Approximate values: calculated results with some random noise added.

This section concerns a calcium-for-aluminum substitution neighboring a zinc-for-aluminum substitution (Ca_Al–Zn_Al) in AlN, whose acceptor ionization energy (1−/0) in approximate r2SCAN meta-GGA is 0.33 eV.
The entry for a germanium-for-gallium substitution neighboring a zinc-for-gallium substitution (Ge_Ga–Zn_Ga) in monoclinic Ga2O3 records the approximate r2SCAN meta-GGA (0/1+) donor level above the valence band as 0.15 eV.
For a gallium-for-hafnium substitution neighboring an yttrium-for-zirconium substitution (Ga_Hf–Y_Zr) in monoclinic ordered Hf0.5Zr0.5O2 (Pc, monoclinic, alloy with ordered site occupancy) (remark: the host may rearrange around Ga_Hf–Y_Zr(+1)), we find the approximate PBE0 (0/1+) donor level above the valence band to be about 0.78 eV.
The (2−/0) transition level above the valence band that approximate HSE06 hybrid DFT assigns to an oxygen-for-fluorine substitution neighboring an oxygen-for-fluorine substitution (O_F–O_F) in cubic CaF2 (Fm-3m, cubic) is about 5.76 eV.
For a scandium-for-silicon substitution neighboring a silicon monovacancy (Sc_Si–V_Si) in 4H-SiC (remark: Sc_Si–v_Si(-3) can rearrange into a lower defect; Sc_Si–v_Si(-4) may not be converged; Sc_Si–v_Si can rearrange into a lower defect), we find the approximate HSE06 hybrid DFT (4−/3−) transition level above the valence band to be 2.9 eV.
Based on approximate HSE06 hybrid DFT, the (3−/2−) triple acceptor level above the valence band for a calcium-for-zirconium substitution neighboring a niobium-for-zirconium substitution (Ca_Zr–Nb_Zr) in m-ZrO2 is estimated at 4.53 eV.
Within approximate r2SCAN meta-GGA, the (3−/2−) triple acceptor level above the valence band for a magnesium-for-hafnium substitution neighboring an oxygen monovacancy (Mg_Hf–V_O) in m-HfO2 (remark: at or just beyond a band edge in HSE06) comes to about 4.46 eV.
For a nitrogen-for-oxygen substitution neighboring an yttrium-for-hafnium substitution (N_O–Y_Hf) in orthorhombic HfO2 (Pca21, orthorhombic), approximate r2SCAN meta-GGA gives the (2−/0) transition level above the valence band as 1.37 eV.
Checked the approximate PBE0 (0/1+) donor level above the valence band for a germanium-for-zirconium substitution neighboring an yttrium-for-zirconium substitution (Ge_Zr–Y_Zr) in monoclinic ZrO2 (remark: the host may rearrange around Ge_Zr–Y_Zr(+1)) and got about 0.30 eV.
The (3−/1−) transition level above the valence band obtained with approximate r2SCAN meta-GGA for an aluminum-for-hafnium substitution neighboring a strontium-for-hafnium substitution (Al_Hf–Sr_Hf) in ferroelectric orthorhombic HfO2 (remark: the host may rearrange around Al_Hf–Sr_Hf(-1)) is about 0.6 eV.
In this work, the acceptor ionization energy (1−/0) for Be on B's site next to a vacancy of As in cubic BAs (F-43m) (remark: Be_B–v_As(-1) can rearrange into a lower defect; Be_B–v_As can rearrange into a lower defect) at the approximate HSE06 hybrid DFT level is about 1.59 eV.
The approximate HSE06 hybrid DFT value of the (0/1+) donor level above the valence band for a magnesium-for-aluminum substitution neighboring a magnesium-for-aluminum substitution (Mg_Al–Mg_Al) in rhombohedral LaAlO3 (remark: the host may rearrange around Mg_Al–Mg_Al(+1); the host may rearrange around Mg_Al–Mg_Al(0)) is 0.6 eV.
For reference, the approximate HSE06 hybrid DFT (3−/1−) transition level above the valence band for a calcium-for-gallium substitution neighboring a gallium monovacancy (Ca_Ga–V_Ga) in monoclinic Ga2O3 (remark: Ca_Ga–v_Ga(-3) may not be converged; Ca_Ga–v_Ga can rearrange into a lower defect) is about 2.64 eV.
We consider Ga on Hf's site next to Ta on Hf's site in HfZrO4 (Pc, an ordered alloy), for which the approximate r2SCAN meta-GGA (0/1+) donor level above the valence band is 0.0 eV.
The approximate r2SCAN meta-GGA result for the (3+/4+) transition level above the valence band of a gallium-for-indium substitution neighboring a nitrogen-for-oxygen substitution (Ga_In–N_O) in bixbyite In2O3 (remark: the host may rearrange around Ga_In–N_O(+4)) is 0.0 eV.
The entry for hydrogen in an interstitial position neighboring hydrogen in an interstitial position (H_i–H_i) in MgO records the approximate PBE0 (0/2+) transition level above the valence band as 3.92 eV.
